Surrogate-model predictions for possibly hypothetical materials.

With ML-HSE06 hybrid DFT, we obtain for CsPrTe4 [P4/nbm, tetragonal] (remark: 4f levels left out) a predicted lowest direct bandgap of 1.64 eV.

With ML-HSE06 hybrid DFT, we obtain for CaGaSiAs3 [Cc] a predicted lowest direct bandgap of 1.50 eV.

With ML-r²SCANh, we obtain for K3Mg2PaSe3S3 [P2_1/c, monoclinic] a predicted lowest direct bandgap of 2.71 eV.

Calculations on AuHfF6 [P-1] with ML-r²SCAN+rVV10 yield a predicted lowest direct bandgap of 1.46 eV.

Calculations on Gd2Be3U2O12 [I4_1/acd, tetragonal] with ML-HSE06 hybrid DFT yield a predicted lowest direct bandgap of 3.64 eV.

Calculations on SiTa2O6 [Cmmm, orthorhombic] with ML-r2SCAN meta-GGA yield a predicted lowest direct bandgap of 0.71 eV.

Calculations on Gd10H18N4O6 [P-1, triclinic] with ML-r²SCAN+rVV10 yield a predicted lowest direct bandgap of 2.47 eV.

With ML-HSE06 hybrid DFT, we obtain for AcYOTe2 [P4/nmm, tetragonal] a predicted lowest direct bandgap of 0.80 eV.